Surrogate-model predictions for materials that may not exist (not calculations).

When CeRa3Se7 [Imm2] is calculated with ML-r2SCAN+rVV10, the G is 18.1 GPa.

When YHICl [R3m] is calculated with ML-r2SCAN+rVV10, the m_h is 1.15 m0.

We ran ML-HSE06 + SOC on the junction between Si1−xGex (x = 0.25) and Si1−xGex (x = 0.875) grown on Ge(110) (remark: this method failed a lab check) and found that its valence band offset of Si0.75Ge0.25 with respect to Si0.125Ge0.875 is -0.36 eV.

When Te on I's site in Al2PI3 [I-42d] is calculated with an ML model of the study of a defect (r2SCAN, against HSE06's band edges) (remark: further charges may be stable), the E_form (mid-gap Fermi level, growth conditions favoring the defect) is 0.53 eV.